A neutral H vacancy in FeCoH3 [Cmcm] (H-rich) was studied in ML-r²SCAN, where its energy of formation equals 0.43 eV.
PdH on Si(111), with segregated Pd was studied in ML-r2SCAN with HSE06 band edges (remark: this method failed a lab check), where its n-type Schottky barrier height equals 0.62 eV.
Within ML-r2SCAN+rVV10 with HSE06 band edges, fcc Rh(110) on a cubic ScF3(110) substrate (remark: this method failed a lab check) is found to have an n-type Schottky barrier height of 2.74 eV.
A neutral N vacancy in GaZr2MoN5 [I-4m2] (N-rich) was studied in ML-GGA-PBEsol, where its energy of formation equals 0.92 eV.
Within ML-r2SCAN with HSE06 band edges, the InBi/ZnO(000-1) interface (remark: this method failed a lab check) is found to have an n-type Schottky barrier height of 0.53 eV.
RhSnS [P21/c] was studied in ML-HSE06+D3, where its electronic dielectric constant equals 20.7.
Within ML-r2SCAN+rVV10, AgBa6N2 [C2/m] is found to have an estimated energy gap of 0.00 eV.
YPd2La5 [I4/mcm] was studied in ML-r²SCAN, where its estimated energy gap equals 0.00 eV.
lutetium orthophosphate(100) [I41/amd] was studied in ML-r²SCAN, where its E_surf equals 0.83 J m-2.
Within ML-HSE06 + spin-orbit coupling, Si0.03125Ge0.96875/AlAs on In0.1875Al0.1875Ga0.625As(110) (remark: this method failed a lab check) is found to have a valence band offset of Si0.03125Ge0.96875 with respect to AlAs of 1.25 eV.
TlInO3 [R-3] (carriers: holes) was studied in ML-HSE06 with spin-orbit coupling where it matters, averaged at 300 K, over all directions, where its average effective mass of holes with the HSE06 hybrid functional equals 2.47 m_e.
Within ML-r²SCAN, the (210) surface of ZrTaZn4 [F-43m] is found to have a work function of 4.12 eV.
the CoSi2(111)/ML WSSe (S side down) contact was studied in ML-r2SCAN+rVV10, where its work of separation without relaxation equals 0.38 J m-2.
a-Zr21Sr17.8Mg1.6O56N3.6 was studied in ML-r2SCAN with HSE06's shift (remark: a learned potential made the glass; this method failed a lab check), where its estimated optical band gap Eg from the Tauc plot equals 4.32 eV.
Within an ML model of a dielectric-dependent hybrid + spin-orbit coupling, the BaxPb1−xSnO3 (x = 0.5)/KTaxNb1−xO3 (x = 0.75) heterojunction, strained to PrScO3 (001) (remark: this method failed a lab check) is found to have a valence band offset of Ba0.5Pb0.5SnO3 with respect to KTa0.75Nb0.25O3 of 0.11 eV.
Within ML-r²SCAN, GdRhO3 [Pnma] is found to have a low-frequency dielectric constant of 19.1.
Within ML-r²SCAN, Bi in Mo at 800 K is found to have a segregation free energy at grain boundaries (ΔF_seg) of -1.61 eV.
the BaxSr1−xHfO3 (x = 0.5)/SrHfxSn1−xO3 (x = 0.25) heterojunction, strained to SrTiO3 (001) was studied in an ML model of a dielectric-dependent hybrid + spin-orbit coupling (remark: this method failed a lab check), where its conduction band offset of SrHf0.25Sn0.75O3 with respect to Ba0.5Sr0.5HfO3 equals -0.54 eV.
Sn4V3LaSe12O4 [P-1] was studied in ML-r2SCAN+rVV10, where its modulus of elasticity in shear equals 16.5 GPa.
LaTmO3 [Pnma] was studied in ML-HSE06 (remark: 4f levels left out), where its estimated energy gap equals 6.54 eV.
Cd3Li(11-20) [P63/mmc] was studied in ML-RPBE, where its energy of hydrogen adsorption with the revised Perdew–Burke–Ernzerhof (RPBE) functional equals 0.33 eV.
Within ML-r2SCAN+rVV10, the (0001) surface of Ga2Te3 [R-3m] is found to have a work function of 5.46 eV.
SnNiAgS4(211) [Imma] was studied in ML-r2SCAN+rVV10, where its E_surf equals 0.67 J m-2.
Bi(F) in BiCa2F [P21/c] was studied in ML-HSE06 (remark: further charges may be stable), where its charge-state transition level (+/0) referenced to the VBM equals 0.34 eV.